None of the values below was calculated or measured; each is a machine-learned estimate of what the named method would yield. Some random noise has been added.

With the ML-predicted HSE06 functional, the neutral binding energy (referenced to the two isolated neutral defects, positive if pairing is favoured) for the first-neighbour pair formed by the H interstitial and Bi substituting for Si in silicon works out to about 0.5 eV.
ML-predicted r2SCAN+rVV10 relaxed work of adhesion for the Pt(111)/rhombohedral oxyfluoride-type YOF(0001) boundary decorated with F at a dose of 1.2e15 cm^-2 (remark: this method failed a lab check: a work of adhesion's change between two substrates): 0.9 J/m².
In the ML-predicted HSE06 description of Cr on the B sublattice in the first coordination shell of Mg substituting for B in cubic BN (remark: all defects neutral), the pairwise binding energy is 0.6 eV.
For the C interstitial and the Se_Ge substitutional defect side by side in Ge, the ML-predicted HSE06 neutral-state binding energy is about 1.66 eV.
Property: pair binding energy (energy of the isolated neutral defects minus that of the neutral pair); system: the Fe-on-Ga substitution in the first coordination shell of the Sc_i defect in GaSb; ML-predicted HSE06 value: 1.5 eV.
With the ML-predicted HSE06 functional, the pair binding energy (neutral charge states, negative if unbound) for a defect pair in orthorhombic Si2N2O with S at an interstitial site next to a single Se atom replacing O works out to about 0.5 eV.
Estimated interstitial-to-cluster binding energy for a cluster of one Se substituted next to a vacancy in germanium after capturing an interstitial Mn atom (remark: all defects neutral) (ML-predicted HSE06): 3.4 eV.
Within ML-predicted HSE06, the binding energy (neutral pair relative to its separate neutral parts, positive if bound) for interstitial H and the Sn_Cd substitutional defect in adjacent positions in the CdTe (F-43m) lattice comes to 1.0 eV.
Next is the 1NN complex of Li occupying one Ge site with one Ca atom in place of a host Ge atom in SiGe, ordered as zinc blende (the real alloy is random), where ML-predicted HSE06 puts the pair stabilization energy (energy saved by combining two neutral defects into a neutral complex) at about 3.1 eV.
Evaluating the interfacial work of separation (both surfaces relaxed, impurity retained by the one that binds it more strongly) for the Mo(110)/N-ended ε-Fe2N-type Ta2N(11-21) interface with an amount of B equivalent to 0.62 ML (remark: this method has passed no lab check, and failed one on pairs that react) with ML-predicted r2SCAN+rVV10 gives about 3.0 J/m².
For the Pt(111)/SiO2(001) (α-cristobalite structure) stack with a sheet density of 6.3e14 Cl atoms per cm² between the layers (remark: this method failed a lab check: a work of adhesion's change between two substrates), we find the ML-predicted r2SCAN+rVV10 relaxed work of separation to be 0.9 J/m2.
Entry for the Be_Si substitutional defect located at the SiGe(001)/amorphous HfO1.22N0.52 boundary (remark: an idealized interface; a learned potential made the glass): ML-predicted r2SCAN bulk-to-interface transfer energy (dopant energy at the best interface site minus that in the semiconductor) = -0.5 eV.
For reference, the ML-predicted HSE06 neutral complex binding energy for a single Co atom replacing Ge and a single O interstitial side by side in SiGe, ordered as zinc blende (the real alloy is random) is 0.37 eV.
Entry for an extra O atom between lattice sites at the Si(001) face beneath a layer of BeAu (remark: an idealized interface): ML-predicted r2SCAN interfacial dopant segregation energy = about -0.7 eV.
Property: neutral-state binding energy; system: the nearest-neighbour pair of one Fe atom in an interstitial position and the O interstitial in Ge; ML-predicted HSE06 value: about 0.70 eV.
Applied to an interstitial Al atom placed at the TaSi2-on-Ge(111) interface (remark: an idealized interface), ML-predicted r2SCAN gives the bulk-to-interface transfer energy (dopant energy at the best interface site minus that in the semiconductor) as -3.1 eV.
